Estimates, from a fitted model

Columns: ML-estimated E_g [eV]; ML-estimated enthalpy of formation [eV atom⁻¹]
Cu0.892K0.2201Ga5.2829Se7.605, 1.94, -0.75
Cs4NbTl3Se8, 1.63, -0.9
KP5S8, 2.65, -0.42
Ca0.9Mg0.1Cd2Sb2, 0.53, -0.49
Hf2Zn5N6 (C2/m), 2.04, -0.77
La2O13Te5, 3.86, -1.9
CaP0.06Nb0.94NO2, 2.16, -2.5
BaClIn6O11Ru, 2.01, -1.9
In1.17Cu0.83Se2.6, 0.94, -0.52
Rb1.94Cs0.06Se, 2.53, -1.3
Cs10Ge4Mg4S17, 3.41, -1.3
Br4GaH4N, 4.50, -0.75
Au5CuHoO10, 1.58, -0.78
BaBiBrO2 (#139), 3.46, -2.1
MnNa3O8P2, 4.38, -2.5
Zn0.6Pt0.4Cl2, 2.84, -1.0
Mg0.5Be0.5O, 8.52, -3.1
BiFe0.8Ni0.2O3, 2.22, -1.4
BeSb, 0.67, -0.03
Na2MnAs0.2Ge1.8Se6, 1.90, -0.71
HoSe0.75S0.25ClO3, 4.97, -2.3
Ga2.2Al0.8Te2Se (#12), 1.84, -0.64
CrFeO6Sc2, 1.90, -3.0
Cd0.79Ni0.21S, 1.87, -0.65